Predictions of a model fitted to DFT for real and hypothetical materials (not simulated directly).

According to ML-DFT-r2SCAN, Ca and U on each other's sites in Ba2CaUO6 (space group C2/m) (charge: 0) has an energy to exchange two nearby atoms of 4.2 eV.
According to ML-DFT-r2SCAN, Yb2Si3Ru (space group P4_222) has a resistivity at 300 K of 83 μΩ cm.
At the ML-r2SCAN on a learned potential's paths level, Pr migration by the vacancy mechanism in Pr2Ti2O7 (space group Fd-3m) (charge: 3, path: the easiest) shows a migration barrier of 2.4 eV.
At the ML-r2SCAN with hybrid band edges level, amorphous Dy0.8Hf0.2O1.6 on GaN (remark: a learned potential made the glass; this method failed a lab check; 4f levels left out) shows an electron barrier of 1.4 eV.